Neural-network predictions for real and hypothetical materials (not simulated directly):

[ML-DFT-r2SCAN] gadolinium hafnium oxide Gd2Hf2O7 in Cmc21, 300 K: median heat-carrier speed = 2.50 km/s
[ML-DFT-r2SCAN] Ba4CaSi2N6 in Fddd, at 300 K: median heat-carrier speed = 2.16 km/s
[ML-r2SCAN+rVV10] In5P3Se8S3 in I-4, at 300 K: median heat-carrier speed = 1.40 km/s
[ML-r2SCAN+rVV10] tantalum selenide Ta2Se9 in P-1, 300 K: median heat-carrier speed = 1.49 km/s
[ML-DFT-r2SCAN] barium aluminum oxide BaAl2O4 in P21, 300 K: median heat-carrier speed = 2.59 km/s
[ML-r2SCAN+rVV10] La2OS2 in P-3m1, at 300 K: median heat-carrier speed = 2.47 km/s
[ML-DFT-r2SCAN] Sm2GeO4S in P321, 300 K: median heat-carrier speed = 2.53 km/s
[ML-r2SCAN+rVV10] RbC4O3N2H4I in P21/c, 300 K: median heat-carrier speed = 1.59 km/s